ML-r2SCAN meta-GGA predicts that Y$_3$Pd on a-Al$_2$O$_3$ (remark: a learned potential made the glass; this method failed a lab check) has a Φ$_m$,eff of 3.40 eV.